Surrogate-model predictions

crystal  theory  remark  work of separation per unit area [J/m^2]
P-6m2 LiPd (10-11) covered by P6_3/mmc Hf3Al3C5 (0001)  ML-r²SCAN+rVV10  -  3.01
Pa-3 CuS2(110) on C2/m Gd3BiO3(100)  ML-r²SCAN+rVV10  this method failed a lab check: work of separation  1.87